| formula | method | remark | Young's modulus [GPa] |
|---|---|---|---|
| amorphous La60Si26Ta14 oxide | ML-r²SCAN+rVV10 | a learned potential made the glass | 80 |
| a-Fe69Si9B5P17 (at.%) | ML-r2SCAN meta-GGA | a learned potential made the glass; the modulus is about 15% above a fully relaxed glass's | 157 |
| amorphous Si55W19Mo15B11 oxide | ML-r²SCAN+rVV10 | a learned potential made the glass | 45 |
| melt-quenched amorphous Y2O3–ZrO2–TiO2 (26.6 mol% Y2O3, 38 mol% ZrO2, 35.4 mol% TiO2) | ML-r²SCAN+rVV10 | a learned potential made the glass | 125 |